Estimated by a model fitted to DFT

* 4H-SiC, Ti on Si moving with a neighbouring V_Si carrying total charge +1: ML-r2SCAN migration barrier 4.96 eV
* zinc-blende SiGe in F-43m, K interstitial immediately neighbouring a vacancy left by a missing Ge atom, an ordered alloy: ML-predicted HSE06 (remark: shallow levels aren't counted) location of ε(-1/-2) above the valence band edge 0.81 eV